Estimated by a model fitted to DFT

estimated r²SCAN run on wurtzite ZnO (P6₃mc, No. 186), In hopping between interstitial positions, charge state +3 finished: migration barrier = 1.11 eV
ML-predicted r²SCAN run on corundum Al₂O₃ (R-3c, No. 167), Fe hopping between interstitial positions, charge state +4 finished: migration barrier = 4.25 eV
ML-HSE run on diamond-cubic Ge (Fd-3m, No. 227), vacancy-mediated Ca diffusion on the Ge sublattice, charge state -4 finished: migration barrier = 2.11 eV
ML-estimated r²SCAN run on zircon-type ZrSiO₄ (I4₁/amd, No. 141), Zn hopping between interstitial positions, charge state +2 finished: migration barrier = 0.07 eV